Machine-learning estimates, not calculations

film of RbAlF₄(100) on Sr₃As₄(010) / surrogate r2SCAN+rVV10 / ideal work of separation 0.48 J/m^2
film of NbIr(100) on Ta₂N(101̄0) / surrogate r2SCAN+rVV10 / ideal work of separation 4.87 J/m^2
film of SrSn(010) on CrO₂(100) / surrogate r2SCAN+rVV10 / ideal work of separation 2.07 J/m^2
film of BaMoO₄(101) on KPrO₂(0001) / surrogate r2SCAN+rVV10 / ideal work of separation 0.74 J/m^2
F-43m ZnSe(110) on I4/mmm K2HgO2(001) / surrogate r2SCAN+rVV10 / ideal work of separation 0.24 J/m^2
film of K₂PtCl₄(100) on La₂O₂Se(0001) / surrogate r2SCAN+rVV10 / ideal work of separation 0.34 J/m^2
film of CrI₃(0001) on CaMg₂N₂(0001) / surrogate r2SCAN+rVV10 / ideal work of separation 0.41 J/m^2
film of PtSn₂(110) on PdS(101) / surrogate r2SCAN+rVV10 (remark: this method failed a lab check: work of separation) / ideal work of separation 1.41 J/m^2